Surrogate-model predictions for known or invented materials (not calculations):

## lithium cobalt vanadate (C2/c, No. 15)
ML-r²SCAN+U results
remark: without LO-TO splitting
top zone-centre optical mode: 859 cm⁻¹

## IrRuN4 (P21/c)
ML-r2SCAN results
remark: without LO-TO splitting
top zone-centre optical mode: 1016 cm⁻¹

## C15H14O4S (P-1, No. 2)
ML-r2SCAN results
remark: without LO-TO splitting
top zone-centre optical mode: 3192 cm⁻¹

## Cd3MgNb2O9 (P-3m1, No. 164)
ML-r2SCAN results
remark: without LO-TO splitting
top zone-centre optical mode: 825 cm⁻¹

## F4ORuSr (Pbcm, No. 57)
ML-r2SCAN results
remark: without LO-TO splitting
top zone-centre optical mode: 766 cm⁻¹

## RbCoRuF6 (P-31c)
ML-r2SCAN results
remark: without LO-TO splitting
top zone-centre optical mode: 538 cm⁻¹

## La3Ni3Pd2PtY6 (C2/m, No. 12)
ML-r2SCAN results
remark: without LO-TO splitting
top zone-centre optical mode: 171 cm⁻¹

## GdInMg2 (Fm-3m, No. 225)
ML-r2SCAN results
remark: without LO-TO splitting
top zone-centre optical mode: 214 cm⁻¹

## BiKO5S (I-4, No. 82)
ML-r2SCAN results
remark: without LO-TO splitting
top zone-centre optical mode: 1124 cm⁻¹

## CoCs3F6 (R-3, No. 148)
ML-r²SCAN+U results
remark: without LO-TO splitting
top zone-centre optical mode: 519 cm⁻¹

## VTe4 (P4/ncc)
ML-r²SCAN+rVV10 results
remark: without LO-TO splitting
top zone-centre optical mode: 233 cm⁻¹

## Be13Sb (Fm-3c, No. 226)
ML-r2SCAN results
remark: without LO-TO splitting
top zone-centre optical mode: 783 cm⁻¹

## C2CoK2O8Y (Pmc21, No. 26)
ML-r2SCAN results
remark: without LO-TO splitting
top zone-centre optical mode: 1520 cm⁻¹

## AgBiCs2F6 (Fm-3m, No. 225)
ML-r2SCAN results
remark: without LO-TO splitting
top zone-centre optical mode: 441 cm⁻¹

## B36CMg3Te9 (R3m, No. 160)
ML-r2SCAN results
remark: without LO-TO splitting
top zone-centre optical mode: 1156 cm⁻¹

## Al5GeSb3Se4 (P21/c, No. 14)
ML-r²SCANh results
remark: without LO-TO splitting
top zone-centre optical mode: 426 cm⁻¹

## CaMg3O12Sn4 (Im-3, No. 204)
ML-r2SCAN results
remark: without LO-TO splitting
top zone-centre optical mode: 729 cm⁻¹

## AsCd2LaO6 (C2/c, No. 15)
ML-r2SCAN results
remark: without LO-TO splitting
top zone-centre optical mode: 821 cm⁻¹

## K3C6O2N8H (P21/c)
ML-r²SCAN+U results
remark: without LO-TO splitting
top zone-centre optical mode: 2977 cm⁻¹

## AuCa2Pt4Si3 (P-6m2, No. 187)
ML-r2SCAN results
remark: without LO-TO splitting
top zone-centre optical mode: 376 cm⁻¹

## magnesium silicon arsenide (I-42d, No. 122)
ML-r²SCANh results
remark: without LO-TO splitting
top zone-centre optical mode: 400 cm⁻¹

## BiK3O6Sr2 (P1, No. 1)
ML-r2SCAN results
remark: without LO-TO splitting
top zone-centre optical mode: 523 cm⁻¹

## cesium hydrogen difluoride (I4/mcm, No. 140)
ML-r2SCAN results
remark: without LO-TO splitting
top zone-centre optical mode: 1423 cm⁻¹

## Bi4S3 (Pnnm, No. 58)
ML-r²SCAN+rVV10 results
remark: without LO-TO splitting
top zone-centre optical mode: 270 cm⁻¹

## hexagonal strontium aluminate (P63, No. 173)
ML-r2SCAN results
remark: without LO-TO splitting
top zone-centre optical mode: 936 cm⁻¹

## BCd8K2Na3P8 (P21, No. 4)
ML-HSEsol results
remark: without LO-TO splitting
top zone-centre optical mode: 723 cm⁻¹

## F14K5V3 (Cccm, No. 66)
ML-r²SCAN+U results
remark: without LO-TO splitting
top zone-centre optical mode: 608 cm⁻¹

## Cd6Mg3P12Pd2V (P2, No. 3)
ML-r²SCAN+rVV10 results
remark: without LO-TO splitting
top zone-centre optical mode: 462 cm⁻¹

## F8KNa2Pb (P2/m, No. 10)
ML-r²SCAN+rVV10 results
remark: without LO-TO splitting
top zone-centre optical mode: 551 cm⁻¹

## W4AlB3 (P63/mmc)
ML-r2SCAN results
remark: without LO-TO splitting
top zone-centre optical mode: 699 cm⁻¹

## F4LiPd (P21/c, No. 14)
ML-r²SCAN+U results
remark: without LO-TO splitting
top zone-centre optical mode: 585 cm⁻¹

## NiRh4S8 (P2)
ML-r2SCAN results
remark: without LO-TO splitting
top zone-centre optical mode: 420 cm⁻¹